{"compound": "wurtz-stannite Cu2CdSnSe4", "system": "Cu diffusion via vacancies, ion charge: 1, path: the easiest", "method": "ML-HSE06 on a learned potential's paths", "migration energy [eV]": 0.99}
{"compound": "molybdenum(111)/1L phosphorene junction", "method": "ML-r2SCAN+rVV10", "unrelaxed work of separation W_sep [J m-2]": 5.60}
{"compound": "Hf6Ti4In2Si7", "space_group": "P4/m", "system": "(211) surface", "method": "ML-PBEsol", "surface energy per unit area [J m-2]": 1.97}
{"compound": "Al2Gd2O7", "space_group": "P1", "method": "ML-r2SCAN+U and HSE06", "static k value": 15.8}
{"compound": "amorphous B39Si31Zn30 oxide", "method": "ML-r2SCAN+rVV10", "remark": "a learned potential made the glass", "elastic modulus [GPa]": 53}
{"compound": "W", "system": "dilute Al impurity", "method": "ML-r²SCAN", "solution energy referenced to the solute's elemental chemical potential [eV]": 0.02}
{"compound": "CSiO4", "space_group": "Amm2", "system": "(001) surface", "method": "ML-PBEsol", "VBM depth below vacuum [eV]": 7.97}
{"compound": "PbCdGeS4(211) slab", "space_group": "I-4", "system": "from the bulk band edges", "method": "ML-r2SCAN+rVV10", "VBM depth below vacuum [eV]": 6.36}
{"compound": "fluorite thorium dioxide (110)/tetragonal InGaP2(112) [zincblende (110)] junction", "method": "ML-r2SCAN+rVV10", "remark": "this method failed a lab check", "work of separation W_sep [J m-2]": 1.29}
{"compound": "cubic calcium oxide (100)/TiSi2-type RuAl2(101) heterostructure", "method": "ML-r2SCAN+rVV10 with HSE06 band edges", "VBM of CaO relative to RuAl2 [eV]": -3.74}
{"compound": "amorphous Ge0.57B0.37Bi0.04Ti0.02O1.795", "method": "ML-r2SCAN+rVV10", "remark": "a learned potential made the glass", "elastic modulus [GPa]": 37.1}
{"compound": "AlFe6Ir6Pt2", "space_group": "Cm", "method": "ML-r²SCAN", "estimated energy gap [eV]": 0.00}
{"compound": "Ca3TaN4", "space_group": "Cmmm", "method": "ML-r²SCAN", "bulk elastic modulus [GPa]": 136}
{"compound": "BaScMoO4", "space_group": "C2/m", "method": "ML-r2SCAN+U", "effective mass of electrons [m0]": 1.66}
{"compound": "W with Ga in solid solution (450 K)", "method": "ML-r²SCAN", "grain boundary segregation free energy [eV]": -1.02}
{"compound": "cubic magnesium sulfide (100) with a bcc chromium(100) overlayer", "method": "ML-r2SCAN+rVV10 with HSE06 band edges", "remark": "this method failed a lab check", "n-type Schottky barrier height [eV]": 0.50}
{"compound": "amorphous Ti0.79Si0.11B0.1O1.95", "method": "ML-r²SCAN", "remark": "a learned potential made the glass", "εs": 21.5}
{"compound": "AuCu3 on CdS(0001)", "method": "ML-r2SCAN with HSE06 band edges", "remark": "this method failed a lab check", "n-type Schottky barrier height [eV]": 0.40}
{"compound": "zinc(0001)/lead tungstate (101) interface", "method": "ML-r2SCAN+rVV10 with HSE06 band edges", "n-type Schottky barrier height [eV]": 1.79}
{"compound": "TiPd5O12", "space_group": "P-31m", "method": "ML-HSE06", "estimated energy gap [eV]": 2.52}
{"compound": "crystalline MoPd on amorphous Al2O3", "method": "ML-r²SCAN", "remark": "a learned potential made the glass", "unrelaxed work of separation [J m-2]": 1.84}
{"compound": "CdGa2B2O7(110) slab", "space_group": "F-43m", "method": "ML-r²SCAN", "VBM depth below vacuum [eV]": 6.98}
{"compound": "Sr12Pd9Pb2Au", "space_group": "C2/m", "method": "ML-r²SCAN", "room-temperature resistivity [μΩ cm]": 57}
{"compound": "amorphous Ta0.93Al0.07O2.43", "method": "ML-r²SCAN", "remark": "a learned potential made the glass", "εs": 17.6}
{"compound": "β-Al0.75In0.5Ga0.75O3/β-Ga2O3 on β-Al0.25In0.5Ga1.25O3(010)", "method": "an ML model of a dielectric-dependent hybrid + spin-orbit coupling", "remark": "this method failed a lab check", "VBM of β-Al0.75In0.5Ga0.75O3 relative to β-Ga2O3 [eV]": -0.04}
{"compound": "SrZn2Sb2(11-20) slab", "space_group": "P-3m1", "system": "from the bulk band edges", "method": "ML-HSE06", "VBM depth below vacuum [eV]": 3.89}
{"compound": "CsRbSmYGe3S10", "space_group": "Pmma", "method": "ML-r²SCAN", "average linear thermal expansivity at T = 300 K [×10⁻⁶ K⁻¹]": 18.9}
{"compound": "amorphous N47La28Y19Al6 oxide", "method": "ML-r2SCAN+rVV10", "remark": "a learned potential made the glass", "ΔE_form [eV atom⁻¹]": -2.65}
{"compound": "FeOI", "space_group": "P4/nmm", "method": "ML-HSE06+D3", "E_f [eV atom⁻¹]": -1.00}
{"compound": "amorphous Ge0.19Sb0.26Te0.55", "method": "ML-r²SCAN", "remark": "a learned potential made the glass", "εs": 41.8}
{"compound": "Zn2P2Se7", "space_group": "C2", "method": "ML-r²SCAN", "remark": "without LO-TO splitting", "highest phonon wavenumber at q = 0 (without LO–TO splitting) [cm^-1]": 461}
{"compound": "Ba4Nd2Cu2O9(111) slab", "space_group": "P-4n2", "method": "ML-r²SCAN", "surface energy per unit area [J m-2]": 0.93}